| Compound | Space group | Case | Theory | Activation energy for migration [eV] |
|---|---|---|---|---|
| MnFe₅Ir₂ | P4/mmm | diffusion of interstitial Ir, path: the easiest | ML-r2SCAN on a learned potential's paths | 0.64 |